Machine-learning estimates, not calculations

Compound; Symmetry; Case; Theory; Result
β-Si3N4; P63/m; As on Si's site next to C on N's site; estimated HSE06; complex binding energy for (As_Si-C_N)• from As_Si• + C_N× (energy released on pairing) 0.54 eV
bixbyite indium oxide; -; pair made of an Y-for-In substitution and a C-for-O substitution (Y_In–C_O); ML-estimated HSE06; complex binding energy for (C_O-Y_In)•••••• from C_O•••••• + Y_In× (energy released on pairing) -0.03 eV
indium phosphide (InP); -; pair made of a Si-for-P substitution and a Mg-for-In substitution (Si_P–Mg_In); ML-predicted HSE06; complex binding energy for (Mg_In-Si_P)•• from Mg_In′ + Si_P′ + 4 h⁺ (energy released on pairing) 0.2 eV
gallium arsenide (GaAs); -; pair made of a Ta-for-Ga substitution and an In-for-Ga substitution (Ta_Ga–In_Ga); ML-estimated HSE06; complex binding energy for Fermi level at the valence band maximum (energy released on pairing) 0 eV
cubic BAs; F-43m; C on As's site next to S on As's site; ML-HSE06; complex binding energy for Fermi level at the conduction band minimum (energy released on pairing) 0.49 eV
diamond-cubic Ge; Fd-3m; interstitial Be next to interstitial F; surrogate HSE06; complex binding energy for neutral defects (energy released on pairing) 1.09 eV
α-tin monoxide; P4/nmm; pair made of a Te-for-O substitution and a N-for-O substitution (Te_O–N_O); ML-HSE06; complex binding energy for Fermi level in the middle of the gap (energy released on pairing) 0.12 eV
zinc selenide (ZnSe); -; pair made of the Zn self-interstitial and a Ti-for-Zn substitution (Znᵢ–Ti_Zn); ML-HSE06; complex binding energy for (Ti_Zn-Znᵢ)•• from Ti_Zn× + Znᵢ•• (energy released on pairing) 0.71 eV
m-hafnium oxide; -; pair made of a Mo-for-Hf substitution and a Ca-for-Hf substitution (Mo_Hf–Ca_Hf); ML-predicted HSE06; complex binding energy for neutral defects (energy released on pairing) 4.53 eV
cubic ZnS; -; Li interstitial complexed with Zn-site B; ML-HSE06; complex binding energy for (B_Zn-Liᵢ)× from B_Zn′ + Liᵢ• (energy released on pairing) 1.27 eV
hexagonal lanthanum oxide; P3̄m1; pair made of a Sr-for-La substitution and a C-for-La substitution (Sr_La–C_La); ML-estimated HSE06; complex binding energy for neutral defects (energy released on pairing) 4.68 eV
rutile tin dioxide; -; pair made of a Lu-for-Sn substitution and a Ga-for-O substitution (Lu_Sn–Ga_O); ML-predicted HSE06; complex binding energy for (Ga_O-Lu_Sn)•••• from Ga_O••••• + Lu_Sn′ (energy released on pairing) 2.9 eV
monoclinic gallium oxide; -; pair made of a W-for-Ga substitution and a Li-for-Ga substitution (W_Ga–Li_Ga); estimated HSE06; complex binding energy for (Li_Ga-W_Ga)• from Li_Ga′′ + W_Ga••• (energy released on pairing) 2.78 eV
h-BN; P63/mmc; Ag on B's site next to interstitial Co; ML-estimated HSE06; complex binding energy for (Ag_B-Coᵢ)× from Ag_B′ + Coᵢ• (energy released on pairing) 2.93 eV
4H-silicon carbide; P6₃mc; pair made of a Li interstitial defect and an Al-for-Si substitution (Liᵢ–Al_Si); ML-estimated HSE06; complex binding energy for Fermi level at the valence band maximum (energy released on pairing) 0.6 eV
baddeleyite (zirconia); -; pair made of a Te-for-O substitution and a Si-for-O substitution (Te_O–Si_O); ML-predicted HSE06; complex binding energy for (Si_O-Te_O)•••••••• from Si_O•••••• + Te_O•• (energy released on pairing) -0.42 eV
MgO; Fm-3m; vacancy of Mg next to a vacancy of O; surrogate HSE06; complex binding energy for (v_Mg-v_O)•• from v_Mg× + v_O•• (energy released on pairing) 1.19 eV
ceria (CeO2); Fm-3m; Ti on Ce's site next to interstitial F; ML-estimated HSE06; complex binding energy for (Ti_Ce-Fᵢ)′′ from Ti_Ce′ + Fᵢ′ (energy released on pairing) 0.39 eV
gallium nitride (GaN); -; pair made of the Ga self-interstitial and a Se-for-N substitution (Gaᵢ–Se_N); ML-HSE06; complex binding energy for neutral defects (energy released on pairing) -0.15 eV
zinc oxide (ZnO); -; pair made of a Ba-for-Zn substitution and an Ag-for-Zn substitution (Ba_Zn–Ag_Zn); surrogate HSE06; complex binding energy for (Ag_Zn-Ba_Zn)× from Ag_Zn× + Ba_Zn× (energy released on pairing) 0.15 eV
monoclinic IGZO (InGaZnO₄); P2/m; pair made of a missing Ga atom and a P-for-In substitution (v_Ga–P_In), an ordered alloy; ML-predicted HSE06; complex binding energy for Fermi level at the conduction band minimum (energy released on pairing) 1.78 eV
aluminum nitride (AlN); -; pair made of a Sc-for-Al substitution and an Ag-for-Al substitution (Sc_Al–Ag_Al); ML-estimated HSE06; complex binding energy for (Ag_Al-Sc_Al)• from Ag_Al• + Sc_Al× (energy released on pairing) 0.05 eV
orthorhombic disilicon dinitride oxide (Si₂N₂O); Cmc2₁; pair made of a Se-for-N substitution and an Al-for-Si substitution (Se_N–Al_Si); ML-estimated HSE06; complex binding energy for Fermi level at the valence band maximum (energy released on pairing) 0.51 eV
zinc-blende GaP; F-43m; Al on Ga's site next to Al on Ga's site; ML-HSE06; complex binding energy for (Al_Ga-Al_Ga)× from Al_Ga× + Al_Ga× (energy released on pairing) -0.01 eV